Learned estimates of DFT results for materials that may not exist.

With ML-HSE06, we obtain for the (31-2) surface of Sr2V2O7 in C2/m (from the bulk band edges) a valence band maximum below the vacuum level of 7.72 eV.
Calculations on trigonal Sc2MgNa2Te5(10-10) in P3m1 (from the bulk band edges) with ML-r2SCAN+rVV10 yield a valence band maximum below the vacuum level of 4.88 eV.
With ML-r2SCAN, we obtain for rhombohedral In2Ba4Se5(10-11) in R-3m (from the bulk band edges) a valence band maximum below the vacuum level of 3.66 eV.
Calculations on monoclinic CrSr2O5(110) in C2/m (from the bulk band edges) with ML-HSE06 yield a valence band maximum below the vacuum level of 5.92 eV.
Calculations on orthorhombic CoFe2Sc2MgTeSe6(010) in Pmmn (from the bulk band edges) with ML-HSE06 yield a valence band maximum below the vacuum level of 5.78 eV.
Calculations on monoclinic Sr3P14(010) in P21/c (from the bulk band edges) with ML-r2SCAN yield a valence band maximum below the vacuum level of 4.66 eV.
With ML-HSE06, we obtain for the (10-1) surface of C12H11CdN5O6 in P-1 (from the bulk band edges) a valence band maximum below the vacuum level of 6.77 eV.
With ML-HSE06, we obtain for orthorhombic Ga4Ba5Te4S7(010) in Imm2 (from the bulk band edges) a valence band maximum below the vacuum level of 5.63 eV.